Learned estimates of DFT results for possibly hypothetical materials.

[ML-r2SCAN meta-GGA] monoclinic Ni3CuGe2 (space group Cm, monoclinic): density of states at the Fermi level = 0.447 per eV per atom